Q: What does ML-r2SCAN+U give for a (111)-oriented surface of BaZnFeF7 [#13] (from the bulk band edges)?
A: The VBM depth below vacuum is 8.47 eV.

Q: What does ML-r²SCAN give for a (001)-oriented surface of Y2Si2O7 [#14] (from the bulk band edges)?
A: The VBM depth below vacuum is 7.44 eV.

Q: What does ML-r2SCAN+rVV10 give for a (3-1-21)-oriented surface of MgZrAs2Se6 [#146] (from the bulk band edges)?
A: The VBM depth below vacuum is 5.70 eV.

Task: estimate the ML-HSE06 result for a (301)-oriented surface of K4Sr3MnF12 [#62] (from the bulk band edges).
Answer: VBM depth below vacuum 5.33 eV

Task: estimate the ML-r2SCAN+U result for a (10-10)-oriented surface of Cu2MoMnO4 [#164] (from the bulk band edges).
Answer: VBM depth below vacuum 4.84 eV

Q: What does ML-HSE06 give for a (100)-oriented surface of Hg5Al2Te8 [#119] (from the bulk band edges)?
A: The VBM depth below vacuum is 5.45 eV.

Task: estimate the ML-r2SCAN+U result for a (001)-oriented surface of Na3FeTe2O9 [#12] (from the bulk band edges).
Answer: VBM depth below vacuum 5.53 eV

Task: estimate the ML-r²SCAN result for the (001) surface of Y8SnTa3O21 [C2] (from the bulk band edges).
Answer: VBM depth below vacuum 4.10 eV

Task: estimate the ML-r²SCAN result for a (112)-oriented surface of MnTi7O16 [#2] (from the bulk band edges).
Answer: VBM depth below vacuum 7.55 eV

Q: What does ML-r2SCAN+rVV10 give for a (11-2)-oriented surface of Bi2Te3 [#164] (from the bulk band edges)?
A: The VBM depth below vacuum is 5.12 eV.

Q: What does ML-HSE06 give for a (111)-oriented surface of EuEr2S4 [#62] (from the bulk band edges) (remark: 4f levels left out)?
A: The VBM depth below vacuum is 4.87 eV.

Task: estimate the ML-HSE06 result for a (0001)-oriented surface of MgAlF5 [#164] (from the bulk band edges).
Answer: VBM depth below vacuum 11.91 eV

Q: What does ML-HSE06 give for a (0001)-oriented surface of Sr4CaZnIn12O24 [#167] (from the bulk band edges)?
A: The VBM depth below vacuum is 5.87 eV.

Q: What does ML-HSE06 give for the (01-18) surface of SrCaTe2 [R-3m] (from the bulk band edges)?
A: The VBM depth below vacuum is 4.88 eV.

Task: estimate the ML-HSE06 result for the (111) surface of Ca5AgO6 [C2/m] (from the bulk band edges).
Answer: VBM depth below vacuum 4.36 eV

Q: What does ML-r²SCAN give for a (31-1)-oriented surface of ThSn2O6 [#15] (from the bulk band edges)?
A: The VBM depth below vacuum is 7.39 eV.